Machine-learning estimates, not calculations

formula & method & remark & separation work [J m⁻²] \\
\hline
cubic FeCo(110) on tetragonal BaNb7O9(001) & ML-r²SCAN+rVV10 & - & 1.94 \\
cubic iron(110) on orthorhombic AlGaN2(010) [wurtzite (10-10)] & ML-r²SCAN+rVV10 & this method failed a lab check: work of separation & 2.44 \\
Pu2C3-type yttrium sesquicarbide (100) on orthorhombic zirconium monosilicide (010) & ML-r²SCAN+rVV10 & - & 1.84 \\
tetragonal Ca4As2O(101) on rhombohedral RbLuS2(0001) & ML-r²SCAN+rVV10 & - & 0.56 \\